Surrogate-model predictions

| Formula | Theory | Remark | Ideal work of separation [J/m^2] |
|---|---|---|---|
| NdZn(110) (Pm-3m) on top of Cu₂SiS₃(010) (Cc) | ML-r2SCAN+rVV10 | this method failed a lab check: work of separation | 1.87 |
| ThRh₃(100) (Pm-3m) on top of CoAl(110) (Pm-3m) | ML-r2SCAN+rVV10 | - | 4.51 |
| R-3m PtCoO2(0001) on Fm-3m Pb(111) | ML-r2SCAN+rVV10 | - | 3.82 |
| LaBO₃(101) (Pnma) on top of RbAlF₄(001) (P4/mbm) | ML-r2SCAN+rVV10 | - | 0.4 |
| Ca₃SiO(110) (Pnma) on top of SrZnO₂(001) (Pnma) | ML-r2SCAN+rVV10 | - | 1.46 |
| Bi₂TeO₆(110) (Cmce) on top of La₂Si₂O₇(001) (P2₁/c) | ML-r2SCAN+rVV10 | - | 1.83 |
| Rb₂SnCl₆(100) (Fm-3m) on top of CsCuO(100) (Cmcm) | ML-r2SCAN+rVV10 | - | 0.45 |
| P21/m TaSe3(10-1) on R-3m RbLuO2(0001) | ML-r2SCAN+rVV10 | this method failed a lab check: work of separation | 0.42 |